Estimates for ideal, clean interfaces

According to surrogate r2SCAN+rVV10, Cr₅B₃(101) with a Rh₂P(100) overlayer has an interfacial work of separation of 5.45 J/m2.
At the surrogate r2SCAN+rVV10 level, ZnGeP₂(110) with a TiTe₂(0001) overlayer (remark: this method failed a lab check: work of separation) shows an interfacial work of separation of 0.25 J/m2.
According to surrogate r2SCAN+rVV10, ZrW₂(100) with a HoMg(100) overlayer has an interfacial work of separation of 3.72 J/m2.
According to surrogate r2SCAN+rVV10, ScRh₃(100) with a fcc Co(111) overlayer has an interfacial work of separation of 4.19 J/m2.
According to surrogate r2SCAN+rVV10, RbErO₂(0001) with a TiS₂(0001) overlayer has an interfacial work of separation of 0.47 J/m2.
According to surrogate r2SCAN+rVV10, PbCl₂(100) with a WP₂(010) overlayer (remark: this method failed a lab check: work of separation) has an interfacial work of separation of 0.38 J/m2.
According to surrogate r2SCAN+rVV10, AlInP₂(100) [zincblende (110)] with a LaPd₃(110) overlayer (remark: this method failed a lab check: work of separation) has an interfacial work of separation of 2.5 J/m2.
According to surrogate r2SCAN+rVV10, Ca(111)/W-terminated W₂B(001) (CuAl2 structure) (remark: this method has passed no lab check, and failed one on pairs that react) has an interfacial work of separation of 2.44 J/m2.
At the surrogate r2SCAN+rVV10 level, RuAl₂(111) with a TiIr₃(100) overlayer (remark: this method failed a lab check: work of separation) shows an interfacial work of separation of 4.49 J/m2.
According to surrogate r2SCAN+rVV10, RuP₂(101) with a VIr₃(100) overlayer (remark: this method failed a lab check: work of separation) has an interfacial work of separation of 4.6 J/m2.
At the surrogate r2SCAN+rVV10 level, NiSb₂(101) with an YPt₂(111) overlayer shows an interfacial work of separation of 2.31 J/m2.
According to surrogate r2SCAN+rVV10, I4/m Nb5Te4(110) on P4/nmm ZrSiS(001) has an interfacial work of separation of 0.47 J/m2.
At the surrogate r2SCAN+rVV10 level, PaIr₃(100) with a SrHg(110) overlayer shows an interfacial work of separation of 2.96 J/m2.
According to surrogate r2SCAN+rVV10, Ni(111) on WO2(100) (tugarinovite structure) (remark: this method has passed no lab check, and failed one on pairs that react) has an interfacial work of separation of 2.29 J/m2.
According to surrogate r2SCAN+rVV10, ZnSe(110) with a SrRuO₃(100) overlayer (remark: this method failed a lab check: work of separation) has an interfacial work of separation of 1.23 J/m2.
At the surrogate r2SCAN+rVV10 level, SnO₂(100) with a SnTe(100) overlayer shows an interfacial work of separation of 0.54 J/m2.
At the surrogate r2SCAN+rVV10 level, P63/mmc Re(0001) on Cmm2 V2MoO8(010) (remark: this method failed a lab check: work of separation) shows an interfacial work of separation of 2.53 J/m2.
At the surrogate r2SCAN+rVV10 level, P63/mmc Ti(0001) on P4/mmm NbRu(110) shows an interfacial work of separation of 4.9 J/m2.
At the surrogate r2SCAN+rVV10 level, Bi₂Ir₂O₇(111) with a Mg(0001) overlayer shows an interfacial work of separation of 3.17 J/m2.
At the surrogate r2SCAN+rVV10 level, Ge(111) with a Ba₂SnO₄(001) overlayer shows an interfacial work of separation of 0.67 J/m2.
At the surrogate r2SCAN+rVV10 level, Fm-3m Co2FeAl(110) on Fm-3m Ir(111) shows an interfacial work of separation of 5.11 J/m2.
At the surrogate r2SCAN+rVV10 level, P21/c NdS2(100) on Pnma LaInO3(001) shows an interfacial work of separation of 1.22 J/m2.
At the surrogate r2SCAN+rVV10 level, Cmc21 Ag2GeS3(100) on I4/mmm Ca4Bi2O(001) shows an interfacial work of separation of 0.96 J/m2.
At the surrogate r2SCAN+rVV10 level, ZnAl₂Se₄(100) with a ScSe(100) overlayer (remark: this method failed a lab check: work of separation) shows an interfacial work of separation of 0.6 J/m2.